Machine-learning estimates, not calculations

According to ML-estimated HSE06, a Na atom occupying a Hf lattice site paired with a La atom occupying a Hf lattice site in monoclinic HfO<sub>2</sub> in #14 (remark: shallow levels aren't counted) has an ε(1-/2-) − E<sub>v</sub> of 1.17 eV. According to surrogate HSE06, interstitial Na paired with a missing Al atom in 2H-AlN (remark: shallow levels aren't counted) has an ε(0/1-) − E<sub>v</sub> of 1.68 eV. At the surrogate HSE06 level, a P substitutional paired with an Ag substitutional in diamond cubic Si (remark: shallow levels aren't counted) shows an ε(1+/0) − E<sub>v</sub> of 0.31 eV. At the estimated HSE06 level, interstitial Na paired with a P atom occupying a Ga lattice site in alpha-GaN (remark: shallow levels aren't counted) shows an ε(3+/1+) − E<sub>v</sub> of 2.28 eV. According to ML-predicted HSE06, interstitial Cu paired with a Ga atom occupying a Zn lattice site in zinc-blende ZnSe in #216 (remark: shallow levels aren't counted) has an ε(2+/0) − E<sub>v</sub> of 1.8 eV. According to estimated HSE06, interstitial Ni paired with interstitial Cu in θ-Al<sub>2</sub>O<sub>3</sub> (remark: shallow levels aren't counted) has an ε(3+/2+) − E<sub>v</sub> of 1.67 eV. According to surrogate HSE06, interstitial Cr paired with an Ag atom occupying a Zr lattice site in HfZrO<sub>4</sub> in #7 (atomically ordered alloy) (remark: shallow levels aren't counted) has an ε(1+/0) − E<sub>v</sub> of 1.85 eV. At the estimated HSE06 level, Sc on Si's site next to interstitial Be in alpha-quartz SiO2 in P3221 (remark: shallow levels aren't counted) shows an ε(1+/1-) − E<sub>v</sub> of 6.14 eV. At the surrogate HSE06 level, interstitial Mn paired with a N-on-B antisite in h-BN (remark: shallow levels aren't counted) shows an ε(1+/0) − E<sub>v</sub> of 3.92 eV. According to ML-predicted HSE06, a Mg atom occupying a Ge lattice site paired with a Ba atom occupying a Ge lattice site in hexagonal GeO<sub>2</sub> (remark: shallow levels aren't counted) has an ε(1-/2-) − E<sub>v</sub> of 3.32 eV. At the ML-estimated HSE06 level, W on Ti's site next to a vacancy of O in anatase TiO2 in I41/amd (remark: shallow levels aren't counted) shows an ε(3+/2+) − E<sub>v</sub> of 3.27 eV. According to ML-estimated HSE06, a Na atom occupying an In lattice site paired with a Hf atom occupying an In lattice site in bixbyite In<sub>2</sub>O<sub>3</sub> (remark: shallow levels aren't counted) has an ε(2+/1+) − E<sub>v</sub> of 0.04 eV. According to surrogate HSE06, a Nb atom occupying a W lattice site paired with a Cd atom occupying a W lattice site in 2H-WSe<sub>2</sub> (remark: shallow levels aren't counted) has an ε(0/1-) − E<sub>v</sub> of 0.23 eV. According to ML-estimated HSE06, interstitial Cu paired with interstitial Cr in hexagonal La<sub>2</sub>O<sub>3</sub> (remark: shallow levels aren't counted) has an ε(1-/2-) − E<sub>v</sub> of 4.94 eV. According to estimated HSE06, a missing O atom paired with a Ba atom occupying an In lattice site in InGaZnO<sub>4</sub> in #10 (atomically ordered alloy) (remark: shallow levels aren't counted) has an ε(2+/1+) − E<sub>v</sub> of 0.2 eV. According to surrogate HSE06, Cl on O's site next to interstitial vanadium (V, which isn't a vacancy) in rutile SnO2 in P42/mnm (remark: shallow levels aren't counted) has an ε(2+/1+) − E<sub>v</sub> of 2.31 eV. At the surrogate HSE06 level, a Pt atom occupying a Si lattice site paired with a B atom occupying a C lattice site in beta-SiC (remark: shallow levels aren't counted) shows an ε(0/1-) − E<sub>v</sub> of 1.23 eV.